Surrogate-model predictions

cubic Sc2O3 (Ia-3), Al on Sc's site next to B on Sc's site / surrogate DFT-HSE06 (remark: shallow levels aren't counted) / transition level (0/2-) above E$_v$ 5.29 eV
monoclinic HfO$_2$ (P2$_1$/c), silicon–chromium complex ($\mathrm{Si_{Hf}}$–$\mathrm{Cr_{i}}$) / ML-DFT-HSE06 (remark: shallow levels aren't counted) / acceptor level (0/-) above E$_v$ 4.55 eV
alpha-quartz SiO$_2$ (P3$_2$21), calcium–oxygen complex ($\mathrm{Ca_{Si}}$–$\mathrm{O_{i}}$) / estimated DFT-HSE06 (remark: shallow levels aren't counted) / double acceptor level (-/2-) above E$_v$ 4.29 eV
Si, complex formed by phosphorus on a lattice site and vanadium on a lattice site / ML-DFT-HSE06 (remark: shallow levels aren't counted) / donor level (+/0) above E$_v$ 0.43 eV
AlN, oxygen–tin complex (ON–SnAl) / surrogate DFT-HSE06 (remark: shallow levels aren't counted) / transition level (0/2-) above E$_v$ 5.26 eV
4H-SiC (P6$_3$mc), platinum–sulfur complex (PtSi–SSi) / ML-estimated DFT-HSE06 (remark: shallow levels aren't counted) / donor level (+/0) above E$_v$ 1.67 eV
rhombohedral LaAlO$_3$ (R$\bar{3}$c), arsenic–tantalum complex (AsAl–TaLa) / ML-estimated DFT-HSE06 (remark: shallow levels aren't counted) / acceptor level (0/-) above E$_v$ 4.57 eV
α-Al2O3 (R-3c), interstitial H next to interstitial Ni / surrogate DFT-HSE06 (remark: shallow levels aren't counted) / triple donor level (3+/2+) above E$_v$ 2.45 eV
cubic BN, magnesium–chromium complex ($\mathrm{Mg_{B}}$–$\mathrm{Cr_{i}}$) / surrogate DFT-HSE06 (remark: shallow levels aren't counted) / donor level (+/0) above E$_v$ 3.3 eV